elemental rhodium in Fd-3m, niobium dissolved at low concentration
functional: ML-DFT-r2SCAN
ΔH_sol (elemental solute reference): -2.0 eV

metallic silver in P6_3/mmc, aluminum dissolved at low concentration
functional: ML-DFT-r2SCAN
ΔH_sol (elemental solute reference): -0.2 eV

elemental bismuth in R-3m, yttrium dissolved at low concentration
functional: ML-r2SCAN+rVV10
ΔH_sol (elemental solute reference): -0.8 eV

Pd in Im-3m, dilute Au solute
functional: ML-DFT-r2SCAN
ΔH_sol (elemental solute reference): -0.1 eV

platinum in Fm-3m, selenium dissolved at low concentration
functional: ML-DFT-r2SCAN
ΔH_sol (elemental solute reference): 1.4 eV

face-centered tetragonal indium metal, scandium dissolved at low concentration
functional: ML-DFT-r2SCAN
ΔH_sol (elemental solute reference): -0.9 eV

tellurium in R-3m, hafnium dissolved at low concentration
functional: ML-r2SCAN+rVV10
ΔH_sol (elemental solute reference): -1.8 eV

Ca in P63/mmc, dilute Hf solute
functional: ML-DFT-r2SCAN
ΔH_sol (elemental solute reference): 1.2 eV

Cr in P63/mmc, dilute Rh solute
functional: ML-DFT-r2SCAN
ΔH_sol (elemental solute reference): -0.2 eV

iridium in Fm-3m, aluminum dissolved at low concentration
functional: ML-DFT-r2SCAN
ΔH_sol (elemental solute reference): -1.7 eV

wolfram in Im-3m, molybdenum dissolved at low concentration
functional: ML-DFT-r2SCAN
ΔH_sol (elemental solute reference): -0.1 eV

Ga in I41/amd, dilute La solute
functional: ML-DFT-r2SCAN
ΔH_sol (elemental solute reference): -0.8 eV

aluminium in P6_3/mmc, manganese dissolved at low concentration
functional: ML-DFT-r2SCAN
ΔH_sol (elemental solute reference): -0.5 eV

zirconium in P6/mmm, iron dissolved at low concentration
functional: ML-DFT-r2SCAN
ΔH_sol (elemental solute reference): 1.0 eV

Mn in Im-3m, dilute S solute
functional: ML-DFT-r2SCAN
ΔH_sol (elemental solute reference): -0.1 eV

β-cobalt metal, yttrium dissolved at low concentration
functional: ML-DFT-r2SCAN
ΔH_sol (elemental solute reference): 1.9 eV

body-centered cubic columbium, germanium dissolved at low concentration
functional: ML-DFT-r2SCAN
ΔH_sol (elemental solute reference): -1.0 eV

face-centered cubic gold, copper dissolved at low concentration
functional: ML-DFT-r2SCAN
ΔH_sol (elemental solute reference): 0.0 eV